## orthorhombic Ho-Cd compound HoCd in Pmmm
ML-r2SCAN meta-GGA results
average imaginary part of the interband relative permittivity (800–2500 nm): 18